| crystal | space group | case | functional | remark | result |
|---|---|---|---|---|---|
| ScAlN2(010) [wurtzite (10-10)] on MgTiO3(01-12) | - | - | ML-r2SCAN+rVV10 with HSE06 band edges | - | VBO (film relative to the substrate) 2.11 eV |
| (Lu,Pm)Ox-inserted amorphous SiO2/HfO2 (inserted cations: 50% Lu, 50% Pm) | - | - | ML-r2SCAN | a learned potential made the glass; this method failed a lab check; the HfO2 is largely crystalline | threshold voltage shift -0.399 V |
| BaRaSi3O8 | P-1 | (01-1) facet, from the bulk band edges | ML-r2SCAN | - | ionization potential (IP) 6.19 eV |
| Hf6ZrBi | P-6m2 | (0001) surface | ML-r2SCAN | - | surface energy per unit area 1.43 J m⁻² |
| SnTa2O6 | Pc | neutral O-site vacancy, O-rich limit | ML-r2SCAN | - | formation energy 5.54 eV |
| ZnS1−xTex (x = 0.4375)/Al0.9375Ga0.0625As0.5625P0.4375, (001) orientation, at the in-plane lattice constant of In0.25Al0.75As | - | - | ML-HSE06 + spin-orbit coupling | this method failed a lab check | VBO (first layer relative to the second layer) 0.02 eV |
| CsLa3Y3Al2Ge7 | Immm | La_{i} diffusion, path: the easiest | ML-r2SCAN on a learned potential's paths | - | migration barrier 0.75 eV |
| Sr2PtSbN | P4/mmm | (110) facet | ML-r2SCAN | - | surface energy per unit area 0.68 J m⁻² |